formula; space group; case; method; remark; result
Li2ZnSiSe4; I-42m; Li on Zn's site, in the growth that favours it most; ML-r²SCAN+rVV10 with HSE06 band edges; further charges may be stable; formation energy (E_F = E_g/2) -0.1 eV
FeTiCu2; Fm-3m; -; ML-r²SCAN; -; incompressibility 149 GPa
ScS2; P21/m, #11; -; ML-r²SCAN; -; incompressibility 81 GPa
Ga (010)/YSi (010) interface; -; -; ML-r²SCAN+rVV10; this method failed a lab check; work of separation W_sep 2.0 J/m²
LaRh2Sr2; I4/mmm, #139; Rh_Sr + Sr_Rh antisite pair, charge: 0; ML-r²SCAN; -; formation energy of a pair of neighbouring anti-site defects 3.8 eV
Pmn21 Cu3AsS4(010) on I-42d AgInSe2(101); -; -; ML-r²SCAN+rVV10 with HSE06 band edges; -; ΔE_v (film relative to the substrate) 0.2 eV
Ag2SbTe6Pd3; P21/m; (001) surface; ML-RPBE; -; ΔE_C (RPBE) 4.4 eV
TaN (10-10) (P-62m) on top of SrTiO3 (100) (Pm-3m), fit 3; -; -; ML-r²SCAN+rVV10; this method failed a lab check; work of separation W_sep 2.9 J/m²
Li5ScF8; P4332, #212; -; ML-r²SCAN; -; estimated band-gap energy 7.5 eV
CsLiTe; P4/nmm, #129; -; ML-HSE06+D3; -; estimated band-gap energy 3.0 eV
Sc2RuRh; Fm-3m, #225; -; ML-r²SCAN; without LO-TO splitting; highest Γ-point phonon frequency 248 cm^-1
La2NbO5; C2/m; (11-1) surface; ML-r²SCAN; -; VBM depth below vacuum 3.2 eV